Surrogate-model predictions

estimated r2SCAN+rVV10 predicts that a TiAl (001) [P4/mmm]/HoS (100) [Fm-3m] stack has a work per unit area to separate the interface into two free surfaces of 2.47 J/m2.

estimated r2SCAN+rVV10 predicts that a ZrTe2 (0001) [P-3m1]/BaCO3 (100) [Pnma] stack (remark: this method failed a lab check: work of separation) has a work per unit area to separate the interface into two free surfaces of 0.26 J/m2.

estimated r2SCAN+rVV10 gives an As2Se3 (010) [P2_1/c]/ScPtSb (110) [F-43m] stack a work per unit area to separate the interface into two free surfaces of 0.94 J/m2.

estimated r2SCAN+rVV10 gives a Ti2C (100) [Fd-3m]/TmMg (100) [Pm-3m] stack a work per unit area to separate the interface into two free surfaces of 2.43 J/m2.